Machine-learning estimates, not calculations

A Nb-for-Al substitution adjacent to a Ge-for-Al substitution in wurtzite aluminum nitride (P6_3mc) was studied in estimated HSE, where its binding energy E_b (neutral pair from neutral constituents, energy released on pairing) equals 1.06 eV.
A F-for-O substitution adjacent to a B-for-Zn substitution in IGZO (P2/m) (alloy in an ordered configuration) was studied in ML-predicted HSE, where its binding energy E_b (B_Zn (q = +1) + F_O (q = +1) -> (B_Zn–F_O) (q = +2), energy released on pairing) equals 0.02 eV.
A Ga vacancy adjacent to a Li-for-Ga substitution in cubic gallium arsenide was studied in ML-HSE, where its binding energy E_b (neutral pair from neutral constituents, energy released on pairing) equals 1.08 eV.
Within ML-HSE, interstitial Cl adjacent to a N-for-O substitution in bixbyite indium(III) oxide is found to have a binding energy E_b (N_O (q = -1) + Cl_i (q = +1) -> (N_O–Cl_i) (q = 0), energy released on pairing) of 0.95 eV.
Interstitial Cl adjacent to B at a substitutional site in diamond cubic silicon was studied in estimated HSE, where its binding energy E_b (B_Si (q = -1) + Cl_i (q = +1) -> (B_Si–Cl_i) (q = 0), energy released on pairing) equals 0.77 eV.
Interstitial F adjacent to a Mn-for-Hf substitution in monoclinic hafnia was studied in surrogate HSE, where its binding energy E_b (Mn_Hf (q = 0) + F_i (q = 0) -> (Mn_Hf–F_i) (q = 0), energy released on pairing) equals 0.79 eV.
Within ML-estimated HSE, interstitial Cr adjacent to Ga at a substitutional site in cubic diamond (carbon) is found to have a binding energy E_b (E_F at the CBM, energy released on pairing) of 0.61 eV.
Within estimated HSE, interstitial Cu next to interstitial Fe in 2H-WS2 (P63/mmc) is found to have a binding energy E_b (Cu_i (q = 0) + Fe_i (q = 0) -> (Cu_i–Fe_i) (q = 0), energy released on pairing) of 0.68 eV.
Within ML-HSE, interstitial C adjacent to an As-for-Si substitution in zinc-blende SiGe (alloy in an ordered configuration) is found to have a binding energy E_b (E_F at the CBM, energy released on pairing) of 0.97 eV.
A Li-for-Al substitution adjacent to a Hf-for-Al substitution in alpha-aluminum oxide (R-3c) was studied in surrogate HSE, where its binding energy E_b (E_F at the VBM, energy released on pairing) equals -0.17 eV.
Within surrogate HSE, Ba on Si's site next to interstitial O in 3C-SiC (F-43m) is found to have a binding energy E_b (Ba_Si (q = -1) + O_i (q = 0) -> (Ba_Si–O_i) (q = -1), energy released on pairing) of 1.13 eV.
Within estimated HSE, B on Ge's site next to Hf on Ge's site in α-quartz GeO2 (P3121) is found to have a binding energy E_b (B_Ge (q = 0) + Hf_Ge (q = 0) -> (B_Ge–Hf_Ge) (q = 0), energy released on pairing) of 0.54 eV.